formula, theory, interface energy [J/m²]
ZrSi₂/GaAs(100), ML-r²SCAN, 0.06
PdIn/AlN(0001), ML-r²SCAN, 2.08
YSi/InGaP₂(001), ML-r²SCAN, -0.68
Mo on 3C-SiC(001), ML-r²SCAN, 2.04
Be/N-terminated diamond(100), ML-r²SCAN, 1.78
VCoSi/CdS(0001), ML-r²SCAN, 1.26
Re/BP(001), ML-r²SCAN, 1.77
Ni₂Ga₃/c-BN(001), ML-r²SCAN, 4.70
CoZn₁₃/ZnO(000-1), ML-r²SCAN, 0.91
Pd on SiGe(001), ML-r²SCAN, -3.52
VPt on AlN(000-1), ML-r²SCAN, 2.10
Ti₅Si₃/ZnTe(001), ML-r²SCAN, 0.84